# Predictions of a model fitted to DFT for possibly hypothetical materials (not simulated directly)

According to ML-HSE06 + spin-orbit coupling, Cd0.75Mg0.25S0.5Se0.5/Al0.6875Ga0.3125As, pseudomorphic on GaAs(110) (remark: this method failed a lab check) has a conduction-band offset (second layer minus the first layer) of 0.79 eV.

At the ML-HSE06 + spin-orbit coupling level, In0.3125Ga0.6875Sb/ZnSe on GaAs(001) (remark: this method failed a lab check) shows a conduction-band offset (second layer minus the first layer) of 0.18 eV.